YMn2Ge3Pt (I-4m2) | ML-r²SCAN | single-crystal elastic constant C12 58 GPa
Cu₂RhSe₂S (#139) | ML-r²SCAN | absorption cross section per unit volume of a small sphere in water from 400 to 700 nm 23.0 μm²/μm³
CuCdSnO4 (Pnma) | ML-r²SCAN+U+rVV10 | min(E_non-FM) − EFM -6 meV per magnetic atom
CrMoS₄ (#187) | ML-r²SCAN+rVV10 | reflectance at 450 nm 41.0 %
AgMnInTe₃ (#8) | ML-r²SCAN+rVV10 and PBEsol+U | electronic polarizability αe 34.0 Å³ per formula unit
SrLa2Cu2 (P4/mbm) | ML-r²SCAN | lowest of the three principal unscreened plasma energies 2.55 eV
Fr₂TiTe₃O₁₂ (#166) | ML-r²SCAN | vibrational free energy at 600 K -59 meV/atom
NaAuSe₂ (#62) | ML-r²SCAN | electron effective mass including polaronic renormalisation 0.84 m_0